Estimated by a model fitted to DFT

estimated r²SCAN+rVV10 predicts that Pnnm RuSb2(010) on P2/c ZnWO4(110) has a W_sep of 0.84 J/m^2. estimated r²SCAN+rVV10 gives Pm-3m LuPd(110) on I4/mmm Pt2Si(101) a W_sep of 3.23 J/m^2. estimated r²SCAN+rVV10 gives P-6m2 InSe(0001) on Pnma SrV2O6(100) a W_sep of 0.19 J/m^2. estimated r²SCAN+rVV10 gives Pnnm CrB4(101) on a P63/mcm Hf5Ge3(10-10) substrate a W_sep of 4.21 J/m^2. estimated r²SCAN+rVV10 predicts that Fm-3m Ca(111) on a Cc Cu2SiSe3(010) substrate (remark: this method failed a lab check: work of separation) has a W_sep of 2.09 J/m^2. estimated r²SCAN+rVV10 gives F-43m NiMnSb(111) on a Pm-3m Ti3AlC(100) substrate a W_sep of 3.18 J/m^2. estimated r²SCAN+rVV10 gives P63mc CdS(11-20) on an I-42d CuInSe2(110) substrate a W_sep of 0.42 J/m^2. estimated r²SCAN+rVV10 predicts that I4/m Ti5Se4(110) on a Fm-3m RbBr(100) substrate (remark: this method failed a lab check: work of separation) has a W_sep of 0.34 J/m^2.